* YGa₆ on top of AlGaAs₂ (001): ML-r²SCAN with HSE06 band edges (remark: this method failed a lab check) n-type Schottky barrier 0.66 eV